A fitted model's guesses (not simulated directly).

ML-r2SCAN with HSE06 band edges gives a hydrogen interstitial in magnesium orthogermanate (Imma) (in the growth that favours it most) (remark: further charges may be stable) a formation energy at the VBM for charge state -1 of 6.8 eV. ML-r2SCAN+rVV10 with HSE06 band edges gives an antimony dopant on a tellurium site in copper tantalum telluride (P-43m) (in the growth that favours it most) (remark: further charges may be stable) a formation energy at the VBM for charge state -1 of 1.7 eV. ML-r2SCAN with HSE06 band edges predicts that a bromine dopant on a bismuth site in Mo3Bi10O24 (C2) (in the growth that favours it most) (remark: further charges may be stable) has a formation energy at the VBM for charge state -1 of 4.7 eV. ML-r2SCAN+rVV10 with HSE06 band edges gives a vanadium dopant on a zinc site in ordered Cd0.5Zn0.5Te (P-4m2) (in the growth that favours it most) (remark: further charges may be stable) a formation energy at the VBM for charge state -1 of 3.2 eV. ML-r2SCAN+rVV10 with HSE06 band edges predicts that a hydrogen interstitial in MgCu2SiTe3S (Cm) (in the growth that favours it most) (remark: further charges may be stable) has a formation energy at the VBM for charge state -1 of 2.3 eV. ML-r2SCAN+rVV10 with HSE06 band edges gives Mg on In's site in InGa2As3 (Cc) (in the growth that favours it most) (remark: further charges may be stable) a formation energy at the VBM for charge state -1 of 0.9 eV. ML-r2SCAN+rVV10 with HSE06 band edges gives Mg on Y's site in SrYRbSe3 (Cmcm) (in the growth that favours it most) (remark: further charges may be stable) a formation energy at the VBM for charge state -1 of 1.7 eV. ML-r2SCAN with HSE06 band edges predicts that an oxygen self-interstitial in SnCa6O8 (Fm-3m) (in the growth that favours it most) (remark: further charges may be stable) has a formation energy at the VBM for charge state -1 of 5.7 eV. ML-r2SCAN+rVV10 with HSE06 band edges predicts that a fluorine dopant on a tellurium site in CdAg2GeTe3Se (Cm) (in the growth that favours it most) (remark: further charges may be stable) has a formation energy at the VBM for charge state -1 of 2.0 eV. ML-r2SCAN with HSE06 band edges predicts that a nitrogen dopant on an oxygen site in barium calcium tungsten oxide (R-3) (in the growth that favours it most) (remark: further charges may be stable) has a formation energy at the VBM for charge state -1 of 3.9 eV. ML-r2SCAN+rVV10 with HSE06 band edges predicts that a tellurium self-interstitial in ZnBeTe2 (P-4m2) (in the growth that favours it most) (remark: further charges may be stable) has a formation energy at the VBM for charge state -1 of 5.4 eV. ML-r2SCAN with HSE06 band edges predicts that a hydrogen interstitial in yttrium orthoborate (P-1) (in the growth that favours it most) (remark: further charges may be stable) has a formation energy at the VBM for charge state -1 of 5.7 eV. ML-r2SCAN with HSE06 band edges gives a hydrogen interstitial in hafnium dioxide (P2_1/c) (in the growth that favours it most) (remark: further charges may be stable) a formation energy at the VBM for charge state -1 of 6.1 eV. ML-r2SCAN with HSE06 band edges gives a magnesium dopant on an indium site in copper indium disulfide (I-42d) (in the growth that favours it most) (remark: further charges may be stable) a formation energy at the VBM for charge state -1 of 0.9 eV. ML-r2SCAN+rVV10 with HSE06 band edges predicts that I on S's site in MgAl2S4 (R-3m) (in the growth that favours it most) (remark: further charges may be stable) has a formation energy at the VBM for charge state -1 of 4.5 eV. ML-r2SCAN+rVV10 with HSE06 band edges gives interstitial H in KBiS2 (R-3m) (in the growth that favours it most) (remark: further charges may be stable) a formation energy at the VBM for charge state -1 of 3.7 eV.